Estimates for ideal, clean interfaces

F-43m ZnTe(110) on Fm-3m SrO(100) / surrogate r²SCAN+rVV10 / work of separation: 0.4 J/m²
tetragonal Nb₂₁S₈(100)/orthorhombic BaBr₂(001) / surrogate r²SCAN+rVV10 (remark: this method failed a lab check: work of separation) / work of separation: 0.9 J/m²
Si₂N₂O(010) (sinoite structure) with a CuZn(110) overlayer / surrogate r²SCAN+rVV10 (remark: this method failed its lab check) / work of separation: 1.8 J/m²
Pnma MgB4(100) on P63mc MgTe(10-10) / surrogate r²SCAN+rVV10 / work of separation: 0.7 J/m²
Pm-3m RuAl(110) on Pca21 HfO2(100) / surrogate r²SCAN+rVV10 (remark: this method failed a lab check: work of separation) / work of separation: 1.7 J/m²
cubic LaMg₂(100)/cubic AlSb(100) / surrogate r²SCAN+rVV10 (remark: this method failed a lab check: work of separation) / work of separation: 2.4 J/m²
Pm-3m LaSn3(110) on P63/mmc Hf(0001) / surrogate r²SCAN+rVV10 / work of separation: 2.7 J/m²
orthorhombic AuSn₄(010)/rhombohedral As(0001) / surrogate r²SCAN+rVV10 / work of separation: 0.5 J/m²
cubic SrTiO₃(100)/orthorhombic Sr₂Nb₂O₇(010) / surrogate r²SCAN+rVV10 / work of separation: 1.3 J/m²
rhombohedral Y₂C(10-14)/hexagonal Tb(10-11) / surrogate r²SCAN+rVV10 / work of separation: 1.8 J/m²
fcc Cu(110)/orthorhombic CaAg(111) / surrogate r²SCAN+rVV10 / work of separation: 2.2 J/m²
R-3 CaSnO3(0001) on P-3m1 CaMg2Bi2(0001) / surrogate r²SCAN+rVV10 / work of separation: 1.1 J/m²
hexagonal Zr₅Al₃C(10-10)/tetragonal AgLaOS(001) / surrogate r²SCAN+rVV10 (remark: this method failed a lab check: work of separation) / work of separation: 2.5 J/m²
Mo₂N(001) (anti-anatase structure) with an Al(001) overlayer / surrogate r²SCAN+rVV10 (remark: this method has passed no lab check, and failed one on pairs that react) / work of separation: 2.9 J/m²
trigonal Te(10-10)/orthorhombic LaYO₃(100) / surrogate r²SCAN+rVV10 / work of separation: 0.7 J/m²
tetragonal Mn₂Au(001)/cubic C(110) / surrogate r²SCAN+rVV10 (remark: this method failed a lab check: work of separation) / work of separation: 4 J/m²
B2 YAg(110)/cubic SrTiO₃(100) / surrogate r²SCAN+rVV10 (remark: this method failed a lab check: work of separation) / work of separation: 2.6 J/m²
tetragonal Fe₂B(001)/rutile IrO₂(110) / surrogate r²SCAN+rVV10 / work of separation: 3.4 J/m²
hexagonal AlB₂(0001)/hexagonal Hf₂S(0001) / surrogate r²SCAN+rVV10 / work of separation: 5.1 J/m²
Co(0001) on WB(110) (α-MoB structure) / surrogate r²SCAN+rVV10 (remark: this method has passed no lab check, and failed one on pairs that react) / work of separation: 4.3 J/m²
cubic Sr₃SnO(110)/body-centered tetragonal In(101) / surrogate r²SCAN+rVV10 / work of separation: 1.1 J/m²
monoclinic Cu₂GeS₃(010)/rhombohedral Y₆WO₁₂(10-11) / surrogate r²SCAN+rVV10 / work of separation: 1.1 J/m²
Pm-3m HfIr3(111) on P63/mmc Zr3Al3C5(0001) / surrogate r²SCAN+rVV10 / work of separation: 4 J/m²
Pbam Ru5Si3(010) on Pmc21 AlInN2(100) [wurtzite (11-20)] / surrogate r²SCAN+rVV10 (remark: this method failed a lab check: work of separation) / work of separation: 2.7 J/m²
orthorhombic NiSi(111)/cubic PdCu₃(110) / surrogate r²SCAN+rVV10 / work of separation: 3.9 J/m²
cubic TaC(100)/hexagonal BaAgSb(0001) / surrogate r²SCAN+rVV10 (remark: this method failed a lab check: work of separation) / work of separation: 0.6 J/m²
hexagonal YB₂(10-11)/cubic ThN(100) / surrogate r²SCAN+rVV10 / work of separation: 1.7 J/m²
orthorhombic PtGe₂(101)/D03 LaMg₃(111) / surrogate r²SCAN+rVV10 / work of separation: 2.6 J/m²
fcc Cu(100)/L12 HfIr₃(111) / surrogate r²SCAN+rVV10 / work of separation: 4 J/m²
cubic NbC(100)/tetragonal Ta₃B₂(110) / surrogate r²SCAN+rVV10 / work of separation: 4.1 J/m²
rhombohedral IrF₃(0001)/rhombohedral MgB₉N(0001) / surrogate r²SCAN+rVV10 / work of separation: 3.8 J/m²
Pm-3m SrHg(100) on I-42d ZnSnAs2(100) / surrogate r²SCAN+rVV10 (remark: this method failed a lab check: work of separation) / work of separation: 1.7 J/m²